Surrogate-model predictions

compound, functional, remark, result
F-43m AlAs(111)A on P4/mmm K2PtCl4(100), ML-estimated r²SCAN+rVV10, -, work per unit area to separate the interface into two free surfaces 0.3 J/m²
Cmcm VB(010) with a P6_3/mmc Ti3Al(10-10) overlayer, ML-estimated r²SCAN+rVV10, -, work per unit area to separate the interface into two free surfaces 5.09 J/m²
Na(110) in contact with 4H-type SiC(10−10), ML-estimated r²SCAN+rVV10, this method failed its lab check, reversible work per unit area to separate the interface into two free surfaces 1.62 J/m²
P4/mbm Nb3B2(100) with a P6_3/mmc Ti2GaC(10-10) overlayer, ML-estimated r²SCAN+rVV10, -, work per unit area to separate the interface into two free surfaces 2.91 J/m²